BaGa4Se7 (space group Pnma, no. 62), neutral Se vacancy, Se-rich | ML-DFT-r2SCAN | change in total magnetization: 0.0 Bohr magnetons
AuPSe4 (space group P-1, no. 2), neutral Se vacancy, Se-rich | ML-r²SCAN+rVV10 | change in total magnetization: 0.0 Bohr magnetons
Ca6MnCu4O12 (space group I-4m2, no. 119), neutral O vacancy, O-rich | ML-DFT-r2SCAN | change in total magnetization: 0.5 Bohr magnetons
PdSiTe (space group P2_13, no. 198), neutral Te vacancy, Te-rich | ML-DFT-r2SCAN | change in total magnetization: 0.0 Bohr magnetons
Hf3Pd (space group Pm-3n), neutral Pd vacancy, Pd-rich | ML-DFT-r2SCAN | change in total magnetization: 0.0 Bohr magnetons
Co21Ga2B6 (space group Fm-3m, no. 225), neutral Ga vacancy, Ga-rich | ML-DFT-r2SCAN | change in total magnetization: 2.4 Bohr magnetons
BaFe2C2 (space group I4/mmm, no. 139), neutral C vacancy, C-rich | ML-DFT-r2SCAN | change in total magnetization: 0.2 Bohr magnetons
Ag2HgGeTe4 (space group Pc), neutral Hg vacancy, Hg-rich | ML-DFT-r2SCAN | change in total magnetization: 0.0 Bohr magnetons
NiPt2Zn4 (space group R-3m, no. 166), neutral Pt vacancy, Pt-rich | ML-DFT-r2SCAN | change in total magnetization: 0.0 Bohr magnetons
Ba5W2O10 (space group Cc, no. 9), neutral O vacancy, O-rich | ML-r²SCAN+U | change in total magnetization: 0.0 Bohr magnetons
InMgS3 (space group P-31m), neutral In vacancy, In-rich | ML-r²SCAN+rVV10 | change in total magnetization: 0.9 Bohr magnetons
Sc2TaS6 (space group R-3, no. 148), neutral S vacancy, S-rich | ML-DFT-r2SCAN | change in total magnetization: -0.1 Bohr magnetons
Nb3Cu2B2 (space group Cmmm, no. 65), neutral Cu vacancy, Cu-rich | ML-DFT-r2SCAN | change in total magnetization: 0.0 Bohr magnetons
YCo2B2 (space group I4/mmm, no. 139), neutral Y vacancy, Y-rich | ML-DFT-r2SCAN | change in total magnetization: 0.0 Bohr magnetons
Ba2Ra6Nb4P9N3 (space group P-1, no. 2), neutral Nb vacancy, Nb-rich | ML-DFT-r2SCAN | change in total magnetization: 1.0 Bohr magnetons
Co2(CN2)3 (space group R-3c), neutral C vacancy, C-rich | ML-DFT-r2SCAN | change in total magnetization: 1.1 Bohr magnetons